Machine-learning estimates for known or invented materials (not first-principles results)

crystal & symmetry & method & static dielectric constant ε$_{0}$ \\
\hline
Ca$_{3}$Ba$_{2}$O$_{5}$ & P3 & ML-r²SCAN & 19.7 \\
HgB$_{2}$Se$_{4}$ & I$\bar{4}$ & ML-r²SCAN & 12.6 \\
PdCa$_{2}$H$_{4}$ & C2/c & ML-r²SCAN & 15.4 \\
Bi$_{2}$AgSbO$_{6}$ & R3 & ML-r²SCAN & 30.6 \\
CoCsS$_{2}$ & P$\bar{3}$1c & ML-PBEsol & 11.2 \\
Bi$_{2}$MoO$_{10}$I$_{2}$ & C2/c & ML-r2SCAN and r2SCAN+rVV10 & 26.4 \\
Cd$_{8}$Mg$_{3}$Li$_{2}$As$_{8}$ & Cmc2$_{1}$ & ML-r2SCANh & 24.0 \\
Hf$_{2}$GeN$_{4}$ & Pnma & ML-r2SCAN and HSE06 & 24.0 \\
Cr$_{2}$SiO$_{8}$ & P$\bar{3}$ & ML-r2SCAN and r2SCAN+rVV10 & 7.7 \\
Mg3Mn3VInF15 & P-1 & ML-r2SCAN+U and HSE06 & 9.5 \\
BaF$_{2}$ & Fm$\bar{3}$m & ML-r²SCAN & 7.1 \\
ReFrO$_{4}$ & P3 & ML-r2SCAN+U & 5.27 \\